Surrogate-model predictions

Compound; Method; Remark; Work of interfacial separation [J/m²]
cubic Ni₃Ge(100) grown on cubic ZrO₂(110); surrogate r2SCAN+rVV10; this method failed a lab check: work of separation; 1.9
cubic Laves phase MgCu₂(110) grown on orthorhombic CoGe₂(201); surrogate r2SCAN+rVV10; -; 2.6